Approximate values from a learned model for materials that may not exist:

an ML model of the study of a defect (r²SCAN, against HSE06's band edges) predicts that Pm on Na's site in Na2AlGe2Te4Se2 in P21 (remark: further charges may be stable) has a defect's formation energy in mid-gap, under the growth that favours it of 1.46 eV.
ML-r²SCAN with HSE06 band edges gives a vanadium-on-Sn substitution in Al₂Sn(BO₃)₂F₂ in I4₁/amd (Δμ at the growth limit of lowest defect ΔHf) (remark: further charges may be stable) a formation energy with Fermi level in mid gap of 2.20 eV.
ML-r²SCAN with HSE06 band edges predicts that a F-on-O substitution (F_O) in C₂₀H₂₂Mo₂N₂O₈ in P-1 (Δμ at the growth limit of lowest defect ΔHf) (remark: further charges may be stable) has a formation energy with Fermi level in mid gap of 1.15 eV.
ML-r²SCAN with HSE06 band edges predicts that a Ga-on-Al antisite defect (Ga_Al) in GaAlSnO₅ in Cm (Δμ at the growth limit of lowest defect ΔHf) (remark: further charges may be stable) has a formation energy with Fermi level in mid gap of -0.08 eV.
ML-r²SCAN with HSE06 band edges predicts that a Pd-on-Ga substitution (Pd_Ga) in Ga₃AlP₄ in I-42m (Δμ at the growth limit of lowest defect ΔHf) (remark: further charges may be stable) has a formation energy with Fermi level in mid gap of 2.10 eV.
ML-r²SCAN+rVV10 with HSE06 band edges gives an Al-on-Mg substitution (Al_Mg) in MgHg₂S₃ in Imm2 (Δμ at the growth limit of lowest defect ΔHf) (remark: further charges may be stable) a formation energy with Fermi level in mid gap of -0.55 eV.
ML-r²SCAN with HSE06 band edges predicts that a Ba vacancy (V_Ba) in β-BaCu₂S₂ (Δμ at the growth limit of lowest defect ΔHf) (remark: further charges may be stable) has a formation energy with Fermi level in mid gap of -0.14 eV.
ML-r²SCAN+rVV10 with HSE06 band edges predicts that a F-on-Se substitution (F_Se) in Cu₂InGaTe₂Se₂ in C2 (Δμ at the growth limit of lowest defect ΔHf) (remark: further charges may be stable) has a formation energy with Fermi level in mid gap of 1.62 eV.
an ML model of the study of a defect (r²SCAN+rVV10, against HSE06's band edges) predicts that H in an interstitial position (Hᵢ) in AgBeAlTe₃ in Cc (remark: further charges may be stable) has a defect's formation energy in mid-gap, under the growth that favours it of 1.16 eV.
ML-r²SCAN with HSE06 band edges gives Fe in an interstitial position (Feᵢ) in calcium monoaluminate-II (Δμ at the growth limit of lowest defect ΔHf) (remark: further charges may be stable) a formation energy with Fermi level in mid gap of 1.77 eV.
ML-r²SCAN with HSE06 band edges gives Li on Zn's site in MgZnSeS in R3m (in the growth that favours it most) (remark: further charges may be stable) a formation energy with Fermi level in mid gap of -0.01 eV.
ML-r²SCAN with HSE06 band edges gives Li on Ca's site in CaSnO3 in Pnma (in the growth that favours it most) (remark: further charges may be stable) a formation energy with Fermi level in mid gap of 1.15 eV.
ML-r²SCAN with HSE06 band edges predicts that an Al-on-Si substitution (Al_Si) in X1-yttrium monosilicate (Δμ at the growth limit of lowest defect ΔHf) (remark: further charges may be stable) has a formation energy with Fermi level in mid gap of -0.25 eV.
ML-r²SCAN+rVV10 with HSE06 band edges gives a Bi-on-Se substitution (Bi_Se) in K₂Pd₃Se₄ in Fddd (Δμ at the growth limit of lowest defect ΔHf) (remark: further charges may be stable) a formation energy with Fermi level in mid gap of 1.38 eV.
ML-r²SCAN with HSE06 band edges predicts that O in an interstitial position (Oᵢ) in zinc selenogallate (ZnGa₂Se₄) in I-4 (Δμ at the growth limit of lowest defect ΔHf) (remark: further charges may be stable) has a formation energy with Fermi level in mid gap of 1.75 eV.
ML-r²SCAN with HSE06 band edges predicts that a Zn-on-Dy substitution (Zn_Dy) in Rb₃₅Dy₇Fe₂O₃₁ in P-43m (Δμ at the growth limit of lowest defect ΔHf) (remark: further charges may be stable) has a formation energy with Fermi level in mid gap of 0.63 eV.